{"compound": "a-(Sc2O3)0.333(SiO2)0.453(MgO)0.213", "method": "ML-r²SCAN", "remark": "a learned potential made the glass", "predicted Eg including tail states [eV]": 4.24}
{"compound": "amorphous Si91Ta9 oxynitride with 26% N", "method": "ML-r²SCAN", "remark": "a learned potential made the glass", "predicted Eg including tail states [eV]": 2.63}
{"compound": "a-Si7As49Se4S40", "method": "ML-HSE", "remark": "a learned potential made the glass", "predicted band gap excluding tail states [eV]": 2.37}
{"compound": "a-(SiO2)0.61(SrO)0.39", "method": "ML-HSE", "remark": "a learned potential made the glass", "predicted Eg including tail states [eV]": 5.37}
{"compound": "amorphous 90.4SiO2-6.4Al2O3-3.2TiO2 (mol%)", "method": "ML-r²SCAN", "remark": "a learned potential made the glass", "predicted Eg including tail states [eV]": 3.83}
{"compound": "a-(Sc2O3)0.351(SiO2)0.486(TiO2)0.162", "method": "ML-HSE", "remark": "a learned potential made the glass", "predicted Eg including tail states [eV]": 4.73}
{"compound": "a-Te21Se79", "method": "ML-r2SCAN+D3", "remark": "a learned potential made the glass", "predicted band gap excluding tail states [eV]": 1.24}
{"compound": "a-Si0.81La0.19O0.953N0.635", "method": "ML-r²SCAN", "remark": "a learned potential made the glass", "predicted Eg including tail states [eV]": 3.27}
{"compound": "a-(La2O3)0.311(SiO2)0.519(Ta2O5)0.126(Al2O3)0.044", "method": "ML-HSE", "remark": "a learned potential made the glass", "predicted Eg including tail states [eV]": 5.45}
{"compound": "amorphous Al65Si35 oxynitride with 19% N", "method": "ML-r²SCAN", "remark": "a learned potential made the glass", "predicted Eg including tail states [eV]": 3.54}
{"compound": "a-Si0.74Y0.26O0.974N0.597", "method": "ML-HSE", "remark": "a learned potential made the glass", "predicted Eg including tail states [eV]": 4.49}
{"compound": "a-(La2O3)0.399(SiO2)0.601", "method": "ML-HSE", "remark": "a learned potential made the glass", "predicted Eg including tail states [eV]": 5.60}
{"compound": "amorphous Si63Sr37 oxide", "method": "ML-HSE", "remark": "a learned potential made the glass", "predicted Eg including tail states [eV]": 5.38}
{"compound": "a-Si0.78Mg0.16Y0.06O1.228N0.388", "method": "ML-r²SCAN", "remark": "a learned potential made the glass", "predicted Eg including tail states [eV]": 3.68}
{"compound": "amorphous Ge85Al11Ta4 oxynitride with 23% N", "method": "ML-r²SCAN", "remark": "a learned potential made the glass", "predicted Eg including tail states [eV]": 2.76}
{"compound": "a-Ge20Se58S22", "method": "ML-HSE", "remark": "a learned potential made the glass", "predicted band gap excluding tail states [eV]": 2.57}